Estimated by a model fitted to DFT

Formula & Theory & Remark & Work of separation [J/m²] \\
\hline
Pd$_{3}$B (110) deposited on tetragonal MoO$_{2}$ (001) & estimated r²SCAN+rVV10 & - & 1.9 \\
film of Ce (111) on rock salt-type ZrN (001) & estimated r²SCAN+rVV10 & this method has passed no lab check, and failed one on pairs that react & 2.4 \\
monoclinic BiVO$_{4}$ (010) deposited on Bi$_{12}$GeO$_{20}$ (100) & estimated r²SCAN+rVV10 & - & 0.8 \\
K2PtCl4 (001) on a CaMoO4 (101) substrate & estimated r²SCAN+rVV10 & - & 0.5 \\
PdTe$_{2}$ (0001) deposited on trigonal La$_{2}$O$_{3}$ (01$\bar{1}$1) & estimated r²SCAN+rVV10 & this method failed a lab check: work of separation & 0.5 \\
P-421c Pd4S(110) on Pnma Cr3C2(001) & estimated r²SCAN+rVV10 & - & 4.3 \\
Au (110) deposited on NbSi$_{2}$ (10$\bar{1}$0) & estimated r²SCAN+rVV10 & - & 2.8 \\
P-3m1 Ag2F(01-11) on P3121 IrGe4(10-11) & estimated r²SCAN+rVV10 & - & 1.5 \\
ThTe (110) deposited on BaH$_{2}$ (100) & estimated r²SCAN+rVV10 & this method failed a lab check: work of separation & 1.2 \\
Cmcm SrSn(010) on R3m InGaZnO4(11-20) & estimated r²SCAN+rVV10 & this method failed a lab check: work of separation & 1.3 \\
LaH$_{2}$ (110) deposited on Bi$_{2}$TeO$_{5}$ (100) & estimated r²SCAN+rVV10 & this method failed a lab check: work of separation & 1 \\
RhSi (110) deposited on Ti (0001) & estimated r²SCAN+rVV10 & - & 4.2 \\
Cu$_{2}$CdSnS$_{4}$ (001) deposited on LaOCl (001) & estimated r²SCAN+rVV10 & - & 0.5 \\
TiSi$_{2}$ (010) (Fddd) deposited on Y$_{5}$Ge$_{3}$ (0001) & estimated r²SCAN+rVV10 & - & 3 \\
Fm-3m TaC(100) on P-3m1 Ta2C(10-10) & estimated r²SCAN+rVV10 & - & 4.9 \\
Pd (110) deposited on TlBiS$_{2}$ (01$\bar{1}$2) & estimated r²SCAN+rVV10 & this method failed a lab check: work of separation & 2.3 \\